## ZnCdS (50% Zn)–SiGe (43.75% Ge) heterointerface grown on Si₀.₅Ge₀.₅(001)
ML-HSE06 with spin–orbit coupling results
predicted band gap of Zn₀.₅Cd₀.₅S: 2.5 eV

## SiGe (90.625% Ge)–In₀.₇₅Al₀.₂₅As₀.₀₆₂₅P₀.₉₃₇₅ heterointerface grown on Si₀.₆₈₇₅Ge₀.₃₁₂₅(110)
ML-HSE06 with spin–orbit coupling results
predicted band gap of Si₀.₀₉₃₇₅Ge₀.₉₀₆₂₅: 0.6 eV

## InGaAs (81.25% In)–In₀.₂₅Al₀.₆₂₅Ga₀.₁₂₅As₀.₃₁₂₅Sb₀.₆₈₇₅ heterointerface grown on InP(001)
ML-HSE06 with spin–orbit coupling results
predicted band gap of In₀.₈₁₂₅Ga₀.₁₈₇₅As: 0.41 eV

## ZnSe/In0.25Al0.75As on InP(001)
ML-HSE06 with spin–orbit coupling results
predicted band gap of ZnSe: 1.9 eV

## MgSTe (62.5% Te)–AlGaSb (25% Al) heterointerface grown on GaSb(001)
ML-HSE06 with spin–orbit coupling results
predicted band gap of MgS₀.₃₇₅Te₀.₆₂₅: 2.7 eV

## In₀.₁₂₅Ga₀.₈₇₅As₀.₆₈₇₅Sb₀.₃₁₂₅–In₀.₈₇₅Al₀.₁₂₅As₀.₀₆₂₅P₀.₉₃₇₅ heterointerface grown on InP(001)
ML-HSE06 with spin–orbit coupling results
predicted band gap of In₀.₁₂₅Ga₀.₈₇₅As₀.₆₈₇₅Sb₀.₃₁₂₅: 0.6 eV

## gallium nitride–InAlN (18.75% In) heterointerface grown on Al₀.₁₈₇₅Ga₀.₈₁₂₅N(0001)
ML-HSE06 with spin–orbit coupling results
predicted band gap of GaN: 3.3 eV

## Al0.4375Ga0.5625As0.5Sb0.5/In0.3125Al0.375Ga0.3125As0.8125P0.1875 on InP(001)
ML-HSE06 with spin–orbit coupling results
predicted band gap of Al₀.₄₃₇₅Ga₀.₅₆₂₅As₀.₅Sb₀.₅: 1.3 eV

## GaAsSb (12.5% Sb)–Al₀.₁₈₇₅Ga₀.₈₁₂₅As₀.₉₃₇₅Sb₀.₀₆₂₅ heterointerface grown on GaAs(001)
ML-HSE06 with spin–orbit coupling results
predicted band gap of GaAs₀.₈₇₅Sb₀.₁₂₅: 1.0 eV

## Hg₀.₁₂₅Mg₀.₈₇₅S₀.₁₈₇₅Se₀.₅Te₀.₃₁₂₅–AlAsSb (50% Sb) heterointerface grown on InP(001)
ML-HSE06 with spin–orbit coupling results
predicted band gap of Hg₀.₁₂₅Mg₀.₈₇₅S₀.₁₈₇₅Se₀.₅Te₀.₃₁₂₅: 2.1 eV

## GaAsSb (12.5% Sb)–InGaP (62.5% In) heterointerface grown on GaP(001)
ML-HSE06 with spin–orbit coupling results
predicted band gap of GaAs₀.₈₇₅Sb₀.₁₂₅: 1.1 eV

## Al₀.₆₈₇₅Ga₀.₃₁₂₅As₀.₆₈₇₅P₀.₃₁₂₅–zinc selenide heterointerface grown on GaAs(001)
ML-HSE06 with spin–orbit coupling results
predicted band gap of Al₀.₆₈₇₅Ga₀.₃₁₂₅As₀.₆₈₇₅P₀.₃₁₂₅: 1.9 eV

## Al0.125Ga0.875Sb/In0.8125Ga0.1875P on GaAs(110)
ML-HSE06 with spin–orbit coupling results
predicted band gap of Al₀.₁₂₅Ga₀.₈₇₅Sb: 0.36 eV

## In0.375Ga0.625As0.4375Sb0.5625/AlAs0.0625Sb0.9375 on AlAs0.1875Sb0.8125(001)
ML-HSE06 with spin–orbit coupling results
predicted band gap of In₀.₃₇₅Ga₀.₆₂₅As₀.₄₃₇₅Sb₀.₅₆₂₅: 0.30 eV

## In₀.₃₁₂₅Ga₀.₆₈₇₅As₀.₇₅Sb₀.₂₅–indium phosphide heterointerface grown on InP(001)
ML-HSE06 with spin–orbit coupling results
predicted band gap of In₀.₃₁₂₅Ga₀.₆₈₇₅As₀.₇₅Sb₀.₂₅: 0.49 eV

## GaP0.5625Sb0.4375/In0.125Ga0.875As0.625P0.375 on InP(001)
ML-HSE06 with spin–orbit coupling results
predicted band gap of GaP₀.₅₆₂₅Sb₀.₄₃₇₅: 1.0 eV